Learned estimates of DFT results for materials that may not exist (not calculations).

With ML-r2SCAN, we obtain for RhPSe (P2₁3, No. 198) a largest longitudinal d of 1.0 pC/N. With ML-r2SCAN, we obtain for DySnGa (P6₃/mmc, No. 194) a reflectance (650 nm) of 56.6 %. With ML-r²SCAN with HSE06 band edges, we obtain for the TiAl/β-Ga₂O₃(010) contact (remark: this method failed a lab check) a hole barrier of 4.18 eV. Calculations on Ag3Ge2 (P-6m2) with ML-r2SCAN yield a Debye temperature of 176 K.